Surrogate-model predictions

BN [F4̄3m], Naᵢ-Kᵢ pair | ML-HSE | binding energy (positive = bound) for Kᵢ⁺¹ + Naᵢ⁰ + e⁻ -> (Kᵢ-Naᵢ)⁰ 0.97 eV
monoclinic HfO₂, diffusion of interstitial Ti, q = +3 | estimated HSE | migration barrier 2.64 eV
diamond-cubic Si, vacancy-assisted diffusion of substitutional vanadium on Si sites, q = 0 | surrogate r²SCAN | migration barrier 1.72 eV
HfSiO4 [I41/amd], Ta on Hf's site next to Zr on Si's site | ML-predicted HSE | binding energy (positive = bound) for Ta(Hf)⁺¹ + Zr(Si)⁰ -> (Ta(Hf)-Zr(Si))⁺¹ 0.25 eV
wurtzite ZnO [P63mc], Lu on Zn's site next to N on O's site | estimated HSE (remark: shallow levels aren't counted) | ε(+1/0) − E_v 0.81 eV
zinc-blende InP [F-43m], B on In's site next to Ca on In's site | ML-predicted HSE | binding energy (positive = bound) for B(In)⁰ + Ca(In)⁻¹ -> (B(In)-Ca(In))⁻¹ 0.18 eV
monoclinic ZrO2 [P21/c], Mo on Zr's site next to Ti on Zr's site | ML-predicted HSE (remark: shallow levels aren't counted) | ε(-1/-2) − E_v 4.67 eV
zinc blende Si₀.₅Ge₀.₅ [F4̄3m], Sc(Ge)-O(Ge) pair, an ordered alloy | surrogate HSE | binding energy (positive = bound) for Fermi energy at the conduction band edge 0.77 eV
alpha-Al2O3 [R-3c], Si on Al's site next to Si on O's site | estimated HSE (remark: shallow levels aren't counted) | ε(+3/+1) − E_v 2.64 eV
2H-AlN, Ti(Al)-La(Al) pair | estimated HSE | binding energy (positive = bound) for Fermi energy at the valence band edge -0.24 eV
tetragonal O₃SrTi [I4/mcm], Mg(Sr)-As(O) pair | surrogate HSE | binding energy (positive = bound) for As(O)⁺¹ + Mg(Sr)⁰ -> (As(O)-Mg(Sr))⁺¹ 0.64 eV
sinoite (N₂OSi₂), Hᵢ-Fe(Si) pair | ML-estimated HSE (remark: shallow levels aren't counted) | ε(-1/-3) − E_v 5.52 eV
α-quartz SiO2 [P3221], Sn on Si's site next to a vacancy of Si | estimated HSE (remark: shallow levels aren't counted) | ε(+1/0) − E_v 1.02 eV
4H-CSi, Pd(C)-Cl(C) pair | surrogate HSE (remark: shallow levels aren't counted) | ε(+1/0) − E_v 2.5 eV
diamond (C), Niᵢ-Bi(C) pair | ML-estimated HSE (remark: shallow levels aren't counted) | E_c − ε(+1/0) 2.69 eV
HfZrO4 [Pc], Sc migration by the interstitial mechanism, ordered ferroelectric, charge +3 | ML-r²SCAN | migration barrier 2.47 eV
tungstenite (S₂W) [P6₃/mmc], Mo(W)-C(S) pair | ML-HSE | binding energy (positive = bound) for C(S)⁰ + Mo(W)⁰ -> (C(S)-Mo(W))⁰ -0.06 eV
zinc blende CdTe [F4̄3m], V(Cd)-C(Te) pair | ML-estimated HSE | binding energy (positive = bound) for C(Te)⁺² + V(Cd)⁰ -> (C(Te)-V(Cd))⁺² 1.23 eV
diamond-cubic Ge [Fd3̄m], Liᵢ-Bi(Ge) pair | ML-predicted HSE (remark: shallow levels aren't counted) | ε(+2/0) − E_v 0.58 eV
ZB AsGa, Si(Ga)-K(Ga) pair | ML-estimated HSE | binding energy (positive = bound) for K(Ga)⁻¹ + Si(Ga)⁺¹ -> (K(Ga)-Si(Ga))⁰ 0.62 eV
β-Ga₂O₃, Zn(Ga)-Nb(Ga) pair | ML-estimated HSE | binding energy (positive = bound) for Nb(Ga)⁺² + Zn(Ga)⁻¹ -> (Nb(Ga)-Zn(Ga))⁺¹ 1.07 eV
bixbyite In2O3 [Ia-3], vacancy of In next to interstitial O | ML-predicted HSE (remark: shallow levels aren't counted) | ε(-1/-3) − E_v 2.53 eV
2H-WSe2 [P63/mmc], As on Se's site next to Ti on W's site | ML-predicted HSE (remark: shallow levels aren't counted) | ε(-2/-3) − E_v 1.33 eV
alpha-quartz GeO₂ [P3₁21], Hᵢ-W(Ge) pair | ML-predicted HSE | binding energy (positive = bound) for W(Ge)⁰ + Hᵢ⁺¹ -> (W(Ge)-Hᵢ)⁺¹ 0.58 eV